Surrogate-model predictions

Hf(0001) coating on WC-ended ζ-Fe2N-structured W₂C(110); estimated r2SCAN+rVV10 (remark: this method has passed no lab check, and failed one on pairs that react); work of separation W_sep 5.26 J/m2